Surrogate-model predictions

[ML-estimated r2SCAN+rVV10] P2/c InNbO4(010) on P-3m1 Hf2N2S(01-11): work of separation = 1.3 J/m²
[ML-estimated r2SCAN+rVV10] V-terminated V3Si(001)–Ti(0001) interface (remark: this method has passed no lab check, and failed one on pairs that react): work of separation = 4.44 J/m²
[ML-estimated r2SCAN+rVV10] tetragonal Ni3P(101) covered by hexagonal ScB2(0001): work of separation = 3.95 J/m²
[ML-estimated r2SCAN+rVV10] cubic YMg(100) covered by bcc W(111): work of separation = 3.54 J/m²